Estimates for ideal, clean interfaces

Compound; Theory; Remark; Work of separation [J m⁻²]
TaB2(0001) on a CaSnF6(01-12) substrate; ML-r²SCAN+rVV10; this method failed a lab check: work of separation; 2.37